barium copper oxide (BaCu2O3) [Cmmm] / ML-HSE06, on the structure from r²SCAN+U+rVV10 / optical dielectric constant: 4.8
RbBeAsO4 [Pna21] / ML-r2SCAN meta-GGA / optical dielectric constant: 2.6
BaTiSi2O7 [C2] / ML-HSE06 hybrid DFT / optical dielectric constant: 3.4
ordered GeTe0.25S0.75 [P-1] / ML-HSE06 hybrid DFT / optical dielectric constant: 12
CaFe2(PO4)2 [P21/c] / ML-r²SCAN+U and HSE06 / optical dielectric constant: 2.9
BeCu2GeMo4O13 [R-3] / ML-PBEsol+U / optical dielectric constant: 10
AlSiAs [R3m] / ML-r2SCAN meta-GGA / optical dielectric constant: 10
aluminum chromium oxide (AlCr7O12) [P1] / ML-r²SCAN+U and HSE06 / optical dielectric constant: 4.8
GdSi3B5O15 [Imm2] / ML-r2SCAN meta-GGA / optical dielectric constant: 2.8
calcium tin zirconium oxide (CaSnZrO5) [C2/c] / ML-r2SCAN meta-GGA / r2SCAN electronic dielectric constant: 3.7
ZnCu2O3 [Cmmm] / ML-HSE06 hybrid DFT / optical dielectric constant: 5.1
Ag2SnI6 [P-31m] / ML-HSE06, on the structure from r²SCAN+rVV10 / optical dielectric constant ε∞ calculated with HSE06: 6.1